Properties predicted by machine learning (not first-principles results).

When FrRb₂CeI₈ (P2/m, #10) is calculated with ML-r2SCAN+rVV10, the magnetisation μ_0M is 0.013 T.
When Ta8Mn3V3Si6Ru4 (R-3m) is calculated with ML-r2SCAN, the magnetisation μ_0M is 0.006 T.